Estimates for ideal, clean interfaces

1. Ti3Ge(101) covered by ZrTe(10-11): ML-r²SCAN+rVV10 separation work 3 J/m²
2. Ta(110) on TaN(10−11) (ε-TaN structure): ML-r²SCAN+rVV10 (remark: this method has passed no lab check, and failed one on pairs that react) ideal work of separation (W_sep) 4.44 J/m²
3. TiB2(10-12) covered by YPt3(100): ML-r²SCAN+rVV10 separation work 4.59 J/m²
4. NiGe(101) covered by TaAs(103): ML-r²SCAN+rVV10 separation work 2.43 J/m²
5. KTaO3(110) covered by MnIr(110): ML-r²SCAN+rVV10 (remark: this method failed a lab check: work of separation) separation work 1.48 J/m²
6. TbMg(100) covered by NbIr3(110): ML-r²SCAN+rVV10 separation work 4.59 J/m²
7. K2Se3(110) covered by ScRh3(100): ML-r²SCAN+rVV10 (remark: this method failed a lab check: work of separation) separation work 2.05 J/m²
8. Ge(111) covered by Ni3Sn4(20-1): ML-r²SCAN+rVV10 (remark: this method failed a lab check: work of separation) separation work 1.96 J/m²
9. P2/c InNbO4(010) on Pnma SrCaSn(100): ML-r²SCAN+rVV10 separation work 1.53 J/m²
10. CuAu(110) covered by Rh(100): ML-r²SCAN+rVV10 separation work 4.14 J/m²
11. Fm-3m ScAs(100) on Aem2 Bi2TeO5(100): ML-r²SCAN+rVV10 (remark: this method failed a lab check: work of separation) separation work 0.94 J/m²
12. TiPtGe(110) covered by FeSe2(101): ML-r²SCAN+rVV10 separation work 1.79 J/m²
13. CrB4(101) covered by CrSb(10-10): ML-r²SCAN+rVV10 separation work 2.1 J/m²
14. SrRuO3(100) covered by Sc3InN(110): ML-r²SCAN+rVV10 separation work 3.17 J/m²
15. LaRu2(100) covered by Ta2Se(001): ML-r²SCAN+rVV10 separation work 1.48 J/m²
16. R-3m PtCoO2(0001) on P63mc Ru7B3(0001): ML-r²SCAN+rVV10 separation work 5.62 J/m²
17. I41md NbAs(001) on P42/mnm RuIn3(101): ML-r²SCAN+rVV10 (remark: this method failed a lab check: work of separation) separation work 3.27 J/m²
18. CaSnF6(11-20) covered by TaMoN(001): ML-r²SCAN+rVV10 (remark: this method failed a lab check: work of separation) separation work 1.24 J/m²
19. InSb(111)B covered by DyH2(111): ML-r²SCAN+rVV10 (remark: this method failed a lab check: work of separation) separation work 1.21 J/m²
20. V3Si(111) covered by Ti(0001): ML-r²SCAN+rVV10 separation work 4.39 J/m²
21. Pnma SrRuO3(010) on P-43m Cu3TaS4(100): ML-r²SCAN+rVV10 (remark: this method failed a lab check: work of separation) separation work 1.26 J/m²
22. YGa2(10-11) covered by Pt2Te3(0001): ML-r²SCAN+rVV10 separation work 0.95 J/m²
23. I41md NbAs(103) on Pnma Rb2ZnCl4(001): ML-r²SCAN+rVV10 (remark: this method failed a lab check: work of separation) separation work 0.36 J/m²
24. TlSe(100) covered by MnPt(110): ML-r²SCAN+rVV10 (remark: this method failed a lab check: work of separation) separation work 1.62 J/m²
25. Mg3P2O8(011) covered by TbHg(110): ML-r²SCAN+rVV10 (remark: this method failed a lab check: work of separation) separation work 1.06 J/m²
26. Fe4N(100) covered by ScB12(100): ML-r²SCAN+rVV10 separation work 5.55 J/m²
27. Rb2Se3(110) covered by Ni3Sn4(100): ML-r²SCAN+rVV10 (remark: this method failed a lab check: work of separation) separation work 0.91 J/m²
28. Dy2O2Te(101) covered by Bi2O2Se(101): ML-r²SCAN+rVV10 separation work 1.48 J/m²
29. Ge(111) covered by Nb5Se4(110): ML-r²SCAN+rVV10 (remark: this method failed a lab check: work of separation) separation work 1.2 J/m²
30. MgH2(100) covered by TaB2(10-11): ML-r²SCAN+rVV10 (remark: this method failed a lab check: work of separation) separation work 1.62 J/m²
31. MoC(10-10) covered by LaGa2(10-12): ML-r²SCAN+rVV10 separation work 2.73 J/m²
32. cubic CdSe(110) covered by Cu2O(110): ML-r²SCAN+rVV10 separation work 1.17 J/m²